Machine-learning estimates, not calculations

estimated HSE06 gives the nearest-neighbour pair of the C-on-Si substitution and the Ca_Si substitutional defect in α-quartz SiO2 a complex binding energy for total charge +1 of 1.8 eV.
ML-HSE06 predicts that Mg on Zr's site next to P on O's site in monoclinic ZrO2 has a binding energy of the +5 complex of 3.96 eV.
surrogate HSE06 predicts that a complex of N replacing an O atom and Sn at a Hf site in monoclinic HfO2 has an association energy for N_O(+4) + Sn_Hf(0) → N_O–Sn_Hf(+4) of 0.36 eV.
ML-DFT-HSE06 gives the complex formed by an interstitial vanadium atom and an interstitial vanadium atom in diamond cubic Si a binding energy (positive if they attract) (Fermi level at mid-gap) of 0.85 eV.
ML-HSE06 predicts that interstitial Fe immediately neighbouring Mn at a site normally held by Ge in diamond-cubic Ge [Fd-3m] has a binding energy (positive if they attract) (between neutral defects) of 0.77 eV.
surrogate HSE06 gives Zr on the Cu site next to a vacant Cu site in Cu2O [Pn-3m] a pair binding energy at total charge 0 of 0.97 eV.
estimated HSE06 predicts that a nearest-neighbor pair of an extra, interstitial chromium atom and carbon at a nitrogen site in wurtzite AlN [P63mc] has a binding energy in the neutral charge state of 3.54 eV.
surrogate HSE06 predicts that a nearest-neighbor pair of Y substituting for Ga and P substituting for N in wurtzite GaN has a complex binding energy for total charge +1 of -0.18 eV.